Neural-network predictions for materials that may not exist (not simulated directly)

monoclinic Sr$_{3}$La$_{4}$C$_{14}$ [#6] was studied in ML-DFT (r2SCAN), where its Drude plasma energy ħΩ_p equals 2.43 eV. an amorphous Ti$_{0.9}$Tb$_{0.1}$O$_{1.95}$ gate dielectric on ML MoSe$_{2}$ was studied in ML-r2SCAN with hybrid band edges (remark: a learned potential made the glass; this method failed a lab check; 4f levels left out), where its conduction band offset (Ti$_{0.9}$Tb$_{0.1}$O$_{1.95}$ minus MoSe$_{2}$) equals 0.19 eV. Within ML-DFT (r2SCAN), the (0001) surface of LaZn2As2 [P-3m1] is found to have a work function Φ of 4.11 eV. Within ML-r2SCAN+rVV10 with HSE06 band edges, TiAl(101) on HfO2(−111) (baddeleyite structure) is found to have an E$_{c}$ − E$_{F}$ at the interface of 1.56 eV. Within ML-r2SCAN+rVV10 with HSE06 band edges, the cubic TiIr$_{3}$(100)/orthorhombic SrGa$_{2}$Te$_{4}$(010) interface (remark: this method failed a lab check) is found to have an E$_{c}$ − E$_{F}$ at the interface of -0.18 eV. Within ML-r2SCAN+rVV10 with HSE06 band edges, TiC(100)/ML arsenene (remark: this method failed a lab check) is found to have an E$_{c}$ − E$_{F}$ at the interface of 0.71 eV. Within ML-DFT (r2SCAN), a (110)-oriented cubic Sc$_{5}$Sb$_{6}$S$_{2}$ surface [#212] is found to have a work function Φ of 4.45 eV. Within ML-r2SCAN+rVV10 with HSE06 band edges, P21/m ZrS3(001) on Pnma BaSi2O5(100) is found to have a valence band discontinuity ΔE$_{v}$ (positive if higher in ZrS$_{3}$) of -0.43 eV. Within ML-DD-RSH-CAM with spin-orbit coupling, triclinic YZn$_{2}$GaAgBi$_{3}$Se$_{10}$ [#2] is found to have a predicted bandgap of 1.56 eV. monoclinic BaV$_{2}$Bi$_{2}$O$_{9}$ [#14] was studied in ML-PBEsol+U, where its ε$_{inf}$ equals 5.04. Re and Si on each other's sites in ReSi [P213] (charge: 0) was studied in ML-DFT (r2SCAN), where its formation energy of a pair of neighbouring anti-site defects equals 2.86 eV. The (110) surface of TiVZr2 [Immm] was studied in ML-DFT (r2SCAN), where its surface energy γ equals 1.82 J/m2. Within ML-r2SCAN+rVV10, a (100)-oriented monoclinic Ba$_{4}$Sn$_{2}$Bi$_{5}$ surface [#10] is found to have a surface energy γ of 0.51 J/m2. Within ML-r2SCAN+rVV10, triclinic C$_{4}$H$_{6}$ON$_{2}$S$_{2}$ [#2] is found to have an electron effective mass m* of 3.9 m_e. Zr2TiCoN [P4/mmm] was studied in ML-DFT (r2SCAN), where its compression modulus equals 169 GPa. Within ML-DFT (r2SCAN), tetragonal magnesium thiogallate [#82] is found to have a formation energy of -1.08 eV atom⁻¹.